Estimated by a model fitted to DFT

surrogate r2SCAN run on CdTe (F-43m), vanadium migration by the interstitial mechanism, zinc-blende, charge +2 finished: migration barrier = 1.03 eV
ML-estimated HSE06 run on Sc2O3, Hf_Sc + V_Sc complex with charge -2, bixbyite finished: migration barrier = 3.04 eV
estimated HSE06 run on Si (Fd-3m), interstitial Br diffusion, diamond-cubic, charge +3 finished: diffusion barrier = 2.07 eV
ML-predicted HSE06 run on zinc-blende BAs, Ca_B-V_B pair with charge -4 finished: diffusion barrier = 4.05 eV
ML-r2SCAN run on TiO2 (P42/mnm), migration of interstitial copper, rutile, charge +3 finished: diffusion barrier = 0.47 eV
surrogate r2SCAN run on AlN (P63mc), Al-site Mn with an adjacent Al vacancy, q = -4, wurtzite finished: diffusion barrier = 2.36 eV
estimated r2SCAN run on Al2O3, As_Al + V_Al complex, q = -3, θ-phase finished: migration barrier = 2.92 eV
surrogate HSE06 run on orthorhombic YF3, B(i) with charge -1 finished: rate-limiting migration barrier = 1.15 eV
ML-estimated HSE06 run on GaAs (F-43m), Cu migration by the interstitial mechanism, zinc-blende, charge +2 finished: long-range migration barrier = 0.42 eV
ML-estimated HSE06 run on SiC, C-site Mn with an adjacent C vacancy carrying total charge 0, 4H finished: hopping barrier for long-range diffusion = 4.68 eV
ML-predicted r2SCAN run on rutile GeO2, Pt on interstitial sites in the 0 charge state finished: kinetic barrier to long-range diffusion = 0.73 eV
ML-estimated r2SCAN run on ZnTe (F-43m), interstitial Be diffusion, zinc-blende, charge 0 finished: activation energy for migration = 0.64 eV